ML-r2SCAN meta-GGA predicts that Y5CuAu4 [No. 123] has a bulk modulus B_0 of 90 GPa.

ML-r2SCAN+rVV10 gives Mn6As2Se3 [No. 198] a bulk modulus B_0 of 48.3 GPa.

ML-r2SCAN meta-GGA predicts that MnRhPt6 [No. 123] has a bulk modulus B_0 of 244 GPa.

ML-r2SCAN+rVV10 gives CuAl2AsN4 [No. 121] a bulk modulus B_0 of 205 GPa.

ML-r2SCAN meta-GGA gives AcInBiGe [P21/m] a bulk modulus B_0 of 49.5 GPa.

ML-r2SCAN meta-GGA predicts that Sr2PbSnTe4 [No. 166] has a bulk modulus B_0 of 37.9 GPa.

ML-r2SCAN meta-GGA predicts that Mn2TiAl [No. 5] has a bulk modulus B_0 of 88 GPa.

ML-r2SCAN meta-GGA gives BaCu6Si2 [P-1] a bulk modulus B_0 of 91 GPa.

ML-r2SCAN+rVV10 predicts that SbSnPoTe [No. 160] has a bulk modulus B_0 of 43.1 GPa.

ML-DFT (PBEsol) gives Zr4BAu [Imma] a bulk modulus B_0 of 126 GPa.

ML-r2SCAN meta-GGA gives SrZn2Sn2 [No. 11] a bulk modulus B_0 of 52 GPa.

ML-r2SCAN+rVV10 predicts that CH4LiO3P [No. 14] has a bulk modulus B_0 of 25.4 GPa.

ML-r2SCAN+D4 predicts that BePdSe2 [No. 131] has a bulk modulus B_0 of 86 GPa.

ML-r2SCAN meta-GGA gives Sc10C5Sb4HF [No. 156] a bulk modulus B_0 of 106 GPa.

ML-r2SCAN meta-GGA predicts that Zn4CoNi [No. 123] has a bulk modulus B_0 of 125 GPa.

ML-r2SCAN+rVV10 predicts that HgCaTe2 [No. 115] has a bulk modulus B_0 of 34.1 GPa.

ML-r2SCAN meta-GGA gives Al3V16Co10 [No. 71] a bulk modulus B_0 of 192 GPa.

ML-r2SCAN meta-GGA predicts that Ti4FeZn [No. 123] has a bulk modulus B_0 of 127 GPa.

ML-DFT (PBEsol) predicts that Y3ScCu4Se10 [No. 166] has a bulk modulus B_0 of 63 GPa.

ML-r2SCAN meta-GGA predicts that MgCo3 [No. 194] has a bulk modulus B_0 of 130 GPa.

ML-r2SCAN meta-GGA predicts that CuAlB [F-43m] has a bulk modulus B_0 of 153 GPa.

ML-r2SCAN+rVV10 predicts that Bi7CoSb24Se48 [No. 1] has a bulk modulus B_0 of 26.4 GPa.

ML-r2SCAN meta-GGA gives BaPt2Ge [No. 59] a bulk modulus B_0 of 76 GPa.

ML-r2SCAN meta-GGA predicts that Ba2ScSn2Pt3 [No. 59] has a bulk modulus B_0 of 60 GPa.